{"formula": "β-ZnOHCl", "case": "Zn self-interstitial", "xc": "ML-r2SCAN with HSE06 band edges", "remark": "further charges may be stable", "(0/-1) defect level above the top of the valence band [eV]": 4.56}
{"formula": "BiAl2O4F", "sg": "P32", "case": "Bi vacancy", "xc": "ML-DD-RSH-CAM", "remark": "further charges may be stable", "(0/-1) defect level above the top of the valence band [eV]": 2.78}
{"formula": "cooperite (PtS)", "case": "S-site N", "xc": "ML-r2SCAN with HSE06 band edges", "remark": "further charges may be stable", "(0/-1) defect level above the top of the valence band [eV]": 0.42}
{"formula": "molybdenum sulfide (MoS2)", "sg": "P6_3/mmc", "case": "S-site F", "xc": "ML-DFT (r2SCAN)", "remark": "further charges may be stable", "(0/-1) defect level above the top of the valence band [eV]": 1.36}
{"formula": "Ca2BiO6Sb", "sg": "Cmc2_1", "case": "O-site F", "xc": "ML-DD-RSH-CAM", "remark": "further charges may be stable", "(0/-1) defect level above the top of the valence band [eV]": 4.17}
{"formula": "Be2Ge2NP3", "sg": "C2", "case": "Be-site Ag", "xc": "ML-r2SCAN with HSE06 band edges", "remark": "further charges may be stable", "(0/-1) defect level above the top of the valence band [eV]": 0.41}
{"formula": "beryllium nickel telluride (Be5NiTe6)", "sg": "P4_2/mmc", "case": "Ni-on-Te antisite", "xc": "ML-hybrid DFT (HSE06)", "remark": "further charges may be stable", "(0/-1) defect level above the top of the valence band [eV]": 0.82}
{"formula": "potassium thallium indium iodide (K2TlInI4)", "sg": "P2/m", "case": "K vacancy", "xc": "ML-DD-RSH-CAM", "remark": "further charges may be stable", "(0/-1) defect level above the top of the valence band [eV]": 0.74}
{"formula": "ZnBe3Se4", "sg": "P-43m", "case": "Li on Zn's site", "xc": "ML-r2SCAN with HSE06 band edges", "remark": "further charges may be stable", "(0/-1) defect level above the top of the valence band [eV]": 0.31}
{"formula": "CdHgTeSe", "sg": "R3m", "case": "Cd-site Be", "xc": "ML-r2SCAN+rVV10 with HSE06 band edges", "remark": "further charges may be stable", "(0/-1) defect level above the top of the valence band [eV]": 0.83}
{"formula": "Hf-Ni-Ga-Bi compound Hf2Ni2GaBi", "sg": "I-42d", "case": "Bi vacancy", "xc": "ML-r2SCAN+rVV10 with HSE06 band edges", "remark": "further charges may be stable", "(0/-1) defect level above the top of the valence band [eV]": 0.41}
{"formula": "magnesium zinc oxide (Mg4ZnO5)", "sg": "C2/m", "case": "Mg-site Li", "xc": "ML-r2SCAN with HSE06 band edges", "remark": "further charges may be stable", "(0/-1) defect level above the top of the valence band [eV]": 0.99}
{"formula": "RbInO2", "sg": "R-3m", "case": "B on Rb's site", "xc": "ML-hybrid DFT (HSE06)", "remark": "further charges may be stable", "(0/-1) defect level above the top of the valence band [eV]": 3.46}
{"formula": "iridium gallium silicide (IrGaSi)", "sg": "Cmce", "case": "Ga vacancy", "xc": "ML-DD-RSH-CAM", "remark": "further charges may be stable", "(0/-1) defect level above the top of the valence band [eV]": 0.00}
{"formula": "Si3N4", "sg": "P31c", "case": "Si-site Ga", "xc": "ML-hybrid DFT (HSE06)", "remark": "further charges may be stable", "(0/-1) defect level above the top of the valence band [eV]": 0.72}
{"formula": "Na3BP2", "sg": "P2_1/c", "case": "B-site Be", "xc": "ML-hybrid DFT (HSE06)", "remark": "further charges may be stable", "(0/-1) defect level above the top of the valence band [eV]": 0.57}
{"formula": "Rb2S2", "sg": "P-62m", "case": "interstitial H", "xc": "ML-r2SCAN+rVV10 with HSE06 band edges", "remark": "further charges may be stable", "(0/-1) defect level above the top of the valence band [eV]": 1.18}
{"formula": "GaAsO4", "sg": "P3_121", "case": "Ga-site Cr", "xc": "ML-r2SCAN with HSE06 band edges", "remark": "further charges may be stable", "(0/-1) defect level above the top of the valence band [eV]": 5.25}
{"formula": "Zn2AsN3", "sg": "Cmc21", "case": "interstitial N", "xc": "ML-hybrid DFT (HSE06)", "remark": "further charges may be stable", "(0/-1) defect level above the top of the valence band [eV]": 2.38}
{"formula": "InTaP2O12S", "sg": "Cc", "case": "S vacancy", "xc": "ML-hybrid DFT (HSE06)", "remark": "further charges may be stable", "(0/-1) defect level above the top of the valence band [eV]": 2.63}
{"formula": "CdMgGe2As4", "sg": "I-4", "case": "Ge self-interstitial", "xc": "ML-hybrid DFT (HSE06)", "remark": "further charges may be stable", "(0/-1) defect level above the top of the valence band [eV]": 1.17}
{"formula": "InAlTe3", "sg": "Cc", "case": "Te on In's site", "xc": "ML-r2SCAN with HSE06 band edges", "remark": "further charges may be stable", "(0/-1) defect level above the top of the valence band [eV]": 0.57}
{"formula": "orthorhombic perovskite ScYO3", "case": "Y-site Ni", "xc": "ML-hybrid DFT (HSE06)", "remark": "further charges may be stable", "(0/-1) defect level above the top of the valence band [eV]": 0.96}
{"formula": "strontium calcium phosphide (SrCaP2)", "sg": "P-62m", "case": "P-site C", "xc": "ML-r2SCAN+rVV10 with HSE06 band edges", "remark": "further charges may be stable", "(0/-1) defect level above the top of the valence band [eV]": 0.98}